Estimated by a model fitted to DFT

We ran ML-r²SCAN+rVV10 on the Im-3m Na(110)/P4_2/mnm TaO2(100) interface and found that its work of separation is 0.96 J/m².
When Fm-3m Co(111) on P63/mmc Ti2AlC(0001) is calculated with ML-r²SCAN+rVV10, the work of separation is 4.83 J/m².
When the Pm-3m HfRu(110)/P6_3/mmc MnAs(10-11) interface is calculated with ML-r²SCAN+rVV10, the work of separation is 3.05 J/m².
We ran ML-r²SCAN+rVV10 on the Pm-3m FeCo(110)/I4_1md NbP(101) interface and found that its work of separation is 3.99 J/m².
We ran ML-r²SCAN+rVV10 on the P6_3/mmc Ru(10-10)/R-3c InF3(11-20) interface (remark: this method failed a lab check: work of separation) and found that its work of separation is 1.37 J/m².
When P63/mmc Zr(10-10) on R-3m Ba2PCl(0001) is calculated with ML-r²SCAN+rVV10 (remark: this method failed a lab check: work of separation), the work of separation is 0.9 J/m².
We ran ML-r²SCAN+rVV10 on Pmmn TaNi3(001) on Pm-3m YPd3(111) and found that its work of separation is 3.71 J/m².
When Ce(001) on B-ended AlB2(0001) (aluminium diboride structure) is calculated with ML-r²SCAN+rVV10 (remark: this method has passed no lab check, and failed one on pairs that react), the work of separation is 3.86 J/m².
We ran ML-r²SCAN+rVV10 on the P2_1/c Pt5Se4(001)/Pm-3m ZrRu(100) interface and found that its work of separation is 3.38 J/m².
When the Pnma TiSi(001)/C2/m Lu2Si2O7(010) interface is calculated with ML-r²SCAN+rVV10 (remark: this method failed a lab check: work of separation), the work of separation is 1.44 J/m².
When the Fm-3m ErSb(100)/I-4 Ni3P(110) interface is calculated with ML-r²SCAN+rVV10, the work of separation is 1.85 J/m².
We ran ML-r²SCAN+rVV10 on the Fd-3m LaNi2(100)/P-42_1c Pd4S(001) interface and found that its work of separation is 3.93 J/m².
When the P4/mmm FePt(101)/F-43m GaP(100) interface is calculated with ML-r²SCAN+rVV10 (remark: this method failed a lab check: work of separation), the work of separation is 2.44 J/m².
When I4/mmm Y2BiO2(101) on I4/m Nb5Te4(110) is calculated with ML-r²SCAN+rVV10, the work of separation is 0.79 J/m².
When RuAl(110) on N-ended TaN(10−12) (tungsten carbide structure) is calculated with ML-r²SCAN+rVV10 (remark: this method has passed no lab check, and failed one on pairs that react), the work of separation is 2.79 J/m².
We ran ML-r²SCAN+rVV10 on the P6/mmm Li3N(11-20)/P2_1/c HfO2(111) interface and found that its work of separation is 2.22 J/m².
We ran ML-r²SCAN+rVV10 on the Ccce AuSn4(010)/Pm-3m ScPt3(100) interface and found that its work of separation is 2.89 J/m².
When the Pnma PbCl2(001)/R-3m YOF(0001) interface is calculated with ML-r²SCAN+rVV10, the work of separation is 0.29 J/m².
When the P6_3/mmc Ti3SiC2(10-12)/P4_2/mnm IrO2(110) interface is calculated with ML-r²SCAN+rVV10, the work of separation is 3.44 J/m².
We ran ML-r²SCAN+rVV10 on the P6_3/mmc Re(10-11)/Fm-3m YN(100) interface (remark: this method failed a lab check: work of separation) and found that its work of separation is 2.41 J/m².
When the P6/mmm NbAu2(11-20)/Pm-3m LaMg(110) interface is calculated with ML-r²SCAN+rVV10, the work of separation is 3.12 J/m².
When C2/m Nb2Se(100) on Pm-3m TiTc(110) is calculated with ML-r²SCAN+rVV10, the work of separation is 3 J/m².
When the Fm-3m Ir(100)/P4/mmm FePt(101) interface is calculated with ML-r²SCAN+rVV10, the work of separation is 4.82 J/m².
We ran ML-r²SCAN+rVV10 on the P6_3/mmc Ti(10-10)/P6_3/mmc BN(0001) interface (remark: this method failed a lab check: work of separation) and found that its work of separation is 0.83 J/m².